## InAgTh (P-62m)
ML-r2SCAN results
ρλ product along the best axis: 22.9 ×10⁻¹⁶ Ω m²

## Ca3Sc2Rh (C2/c)
ML-r2SCAN results
ρλ product along the best axis: 24.4 ×10⁻¹⁶ Ω m²

## Rh₄ZnCu₅ (Imm2)
ML-r2SCAN results
ρλ product along the best axis: 7.8 ×10⁻¹⁶ Ω m²

## Ca2MgN4Pb3 (P-4m2)
ML-r2SCAN results
ρλ product along the best axis: 29.3 ×10⁻¹⁶ Ω m²

## Sn₅Pd₃Ac₂ (Cmc2₁)
ML-r2SCAN results
ρλ product along the best axis: 25.3 ×10⁻¹⁶ Ω m²

## CaMo₂P₅Pt₃ (C2/m)
ML-r2SCAN results
ρλ product along the best axis: 23.0 ×10⁻¹⁶ Ω m²

## RhFe₈Nb₃ (P3m1)
ML-r2SCAN results
ρλ product along the best axis: 17.7 ×10⁻¹⁶ Ω m²

## Ba2PtZn2 (C2/m)
ML-r2SCAN results
ρλ product along the best axis: 21.1 ×10⁻¹⁶ Ω m²

## W₅NbTa₆ (Immm)
ML-r2SCAN results
ρλ product along the best axis: 5.85 ×10⁻¹⁶ Ω m²

## InV₅Si₂ (I4/mcm)
ML-r2SCAN results
ρλ product along the best axis: 27.0 ×10⁻¹⁶ Ω m²

## Co₈SiGeP₂ (I4/mmm)
ML-r2SCAN results
ρλ product along the best axis: 10.6 ×10⁻¹⁶ Ω m²

## Rh₁₂Pd₆Zn₅Sc₁₀Mg₃ (P4/mmm)
ML-r2SCAN results
ρλ product along the best axis: 16.9 ×10⁻¹⁶ Ω m²

## InPd₂Y₈ (C2/m)
ML-r2SCAN results
ρλ product along the best axis: 25.2 ×10⁻¹⁶ Ω m²

## Sn₆Co₅Mn (Immm)
ML-r2SCAN results
ρλ product along the best axis: 21.5 ×10⁻¹⁶ Ω m²

## Ag₂CoFe₂ (C2/m)
ML-r2SCAN results
ρλ product along the best axis: 9.6 ×10⁻¹⁶ Ω m²

## TaHfSi (P6₃/mmc)
ML-r2SCAN results
ρλ product along the best axis: 11.4 ×10⁻¹⁶ Ω m²

## CuPd₄Sb₂ (P4/mmm)
ML-r2SCAN results
ρλ product along the best axis: 8.7 ×10⁻¹⁶ Ω m²

## Zn₅Rh₄Mn (P-4m2)
ML-r2SCAN results
ρλ product along the best axis: 13.1 ×10⁻¹⁶ Ω m²

## InPd₅As (P6/mmm)
ML-r2SCAN results
ρλ product along the best axis: 24.2 ×10⁻¹⁶ Ω m²

## Ni₁₅Zr₂₈SrS₉ (C2/m)
ML-r2SCAN results
ρλ product along the best axis: 18.1 ×10⁻¹⁶ Ω m²

## MnAgNa₂Cl₆ (P1)
ML-r2SCAN+U results
ρλ product along the best axis: 110 ×10⁻¹⁶ Ω m²

## Au₁₃In₄Nb₂Ba₂ (Fmmm)
ML-r2SCAN results
ρλ product along the best axis: 17.2 ×10⁻¹⁶ Ω m²

## SrCa6Cu (C2/c)
ML-r2SCAN results
ρλ product along the best axis: 23.2 ×10⁻¹⁶ Ω m²

## FeNi₃ (Pmmm)
ML-r2SCAN results
ρλ product along the best axis: 6.39 ×10⁻¹⁶ Ω m²

## In₄Al₂SO (Pm)
ML-r2SCAN results
ρλ product along the best axis: 14.1 ×10⁻¹⁶ Ω m²

## Ag₉Hf₃Si₂ (Immm)
ML-r2SCAN results
ρλ product along the best axis: 14.5 ×10⁻¹⁶ Ω m²

## NiN₂Te₂ (C2/m)
ML-r2SCAN+rVV10 results
ρλ product along the best axis: 23.5 ×10⁻¹⁶ Ω m²

## Ta₂ScO₆ (P2₁/c)
ML-r2SCAN results
ρλ product along the best axis: 21.2 ×10⁻¹⁶ Ω m²

## La4Si2I3 (P-3m1)
ML-r2SCAN+rVV10 results
ρλ product along the best axis: 32.7 ×10⁻¹⁶ Ω m²

## WZr₂C₃ (P-3m1)
ML-r2SCAN results
ρλ product along the best axis: 15.0 ×10⁻¹⁶ Ω m²

## NiMnYP₂ (I-4m2)
ML-r2SCAN results
ρλ product along the best axis: 22.9 ×10⁻¹⁶ Ω m²

## SnTiTaC (P6₃mc)
ML-r2SCAN results
ρλ product along the best axis: 9.0 ×10⁻¹⁶ Ω m²